ML estimates for real and hypothetical materials (not first-principles results)

1. orthorhombic MgMo2Te4 in Pnnm, no. 58: ML-r2SCAN meta-GGA elastic constant (C44) 30.8 GPa
2. tetragonal Cs10Mg4O9 in P4_2/nmc, no. 137: ML-r2SCAN meta-GGA elastic constant (C44) 10.7 GPa
3. orthorhombic SmFe2Ga8 in Pbam, no. 55: ML-r2SCAN meta-GGA elastic constant (C44) 64.4 GPa
4. monoclinic La4CoAu2 in C2/m, no. 12: ML-r2SCAN meta-GGA elastic constant (C44) 15.6 GPa
5. Y3Co2GaAl3 in P-62m: ML-r2SCAN meta-GGA elastic constant (C44) 74.0 GPa
6. orthorhombic MgScB4 in Immm, no. 71: ML-r2SCAN meta-GGA elastic constant (C44) 140.3 GPa
7. cubic HfV5Mo2S12 in F-43m, no. 216: ML-r2SCAN meta-GGA elastic constant (C44) 51.9 GPa
8. CrPtTaO6 in P42nm: ML-r2SCAN+U elastic constant (C44) 105.4 GPa